Q: What does ML-r²SCAN+rVV10 give for Al23.2Y8.5Ge6.9O61.4 glass (remark: a learned potential made the glass)?
A: The per-atom formation energy is -3.07 eV atom⁻¹.

Task: estimate the ML-r²SCAN+rVV10 result for amorphous Ge43Si19Se38 (remark: a learned potential made the glass).
Answer: per-atom formation energy -0.07 eV atom⁻¹

Q: What does ML-r²SCAN+rVV10 give for amorphous Ti50Al29Hf21 oxide (remark: a learned potential made the glass)?
A: The per-atom formation energy is -3.37 eV atom⁻¹.

Q: What does ML-r²SCAN+rVV10 give for Si13.9Ta10.7Zr5.2Ba2.6O67.6 glass (remark: a learned potential made the glass)?
A: The per-atom formation energy is -3.13 eV atom⁻¹.

Task: estimate the ML-r²SCAN+rVV10 result for amorphous Zr46Mo40Zn14 oxide (remark: a learned potential made the glass).
Answer: per-atom formation energy -2.84 eV atom⁻¹

Q: What does ML-r2SCAN give for iron-gallium-phosphorus glass (83 at.% Fe, 6 at.% Ga and 11 at.% P) (remark: a learned potential made the glass)?
A: The per-atom formation energy is -0.03 eV atom⁻¹.

Task: estimate the ML-r²SCAN+rVV10 result for germanium-arsenic-selenium glass (19 at.% Ge, 10 at.% As and 71 at.% Se) (remark: a learned potential made the glass).
Answer: per-atom formation energy -0.11 eV atom⁻¹

Q: What does ML-r²SCAN+rVV10 give for (Te0.64Si0.29Ti0.07)O2 glass (remark: a learned potential made the glass)?
A: The per-atom formation energy is -1.75 eV atom⁻¹.

Task: estimate the ML-r²SCAN+rVV10 result for amorphous Hf67Ni24Mg9 oxynitride with 50% N (remark: a learned potential made the glass).
Answer: per-atom formation energy -2.33 eV atom⁻¹

Task: estimate the ML-r²SCAN+rVV10 result for amorphous Ir47Al35Si18 oxide (remark: a learned potential made the glass).
Answer: per-atom formation energy -2.38 eV atom⁻¹

Q: What does ML-r²SCAN+rVV10 give for Sn23.9Ga5.3Al3.2In2.8O64.8 glass (remark: a learned potential made the glass)?
A: The per-atom formation energy is -1.89 eV atom⁻¹.

Task: estimate the ML-r²SCAN+rVV10 result for Bi24.6Ta11O64.4 glass (remark: a learned potential made the glass).
Answer: per-atom formation energy -2.01 eV atom⁻¹